Surrogate-model predictions

We ran ML-HSE06 hybrid DFT on a F_i-Mn_In pair in bixbyite In2O3 (Ia-3, no. 206) (remark: shallow levels aren't counted) and found that its (1+/0) CTL above the VBM is 0.94 eV. We ran estimated HSE06 hybrid DFT on Al on In's site next to Cd on In's site in zinc-blende InP (F-43m) and found that its binding energy ((Al_In–Cd_In)′ from Al_In^{×} + Cd_In′, positive means attraction) is 0.01 eV. When Sr on Y's site next to interstitial O in cubic Y2O3 (Ia-3) is calculated with ML-predicted HSE06 hybrid DFT, the binding energy (Fermi level at the conduction band minimum, positive means attraction) is -0.38 eV. When an O_i-Ti_Zn pair in InGaZnO4 (P2/m, no. 10) (atomically ordered alloy) is calculated with estimated HSE06 hybrid DFT, the binding energy ((Ti_Zn–O_i)^{×} from Ti_Zn^{••} + O_i′′, positive means attraction) is 2.21 eV. We ran ML-estimated r2SCAN meta-GGA on migration of the vanadium interstitial in Ge (Fd-3m, no. 227) (diamond-cubic, 3+ charge state) and found that its migration barrier is 0.96 eV. When a Mn_i-K_i pair in monoclinic HfO2 is calculated with estimated HSE06 hybrid DFT (remark: shallow levels aren't counted), the (1+/0) CTL above the VBM is 4.09 eV. When a Zn_Ge-Sn_Ge pair in tetragonal GeO2 is calculated with ML-estimated HSE06 hybrid DFT, the binding energy (neutral pair from neutral constituents, positive means attraction) is 0.12 eV. We ran ML-r2SCAN meta-GGA on Pt migration by the interstitial mechanism in La2O3 (P-3m1) (hexagonal, charge +1) and found that its migration barrier is 1.13 eV.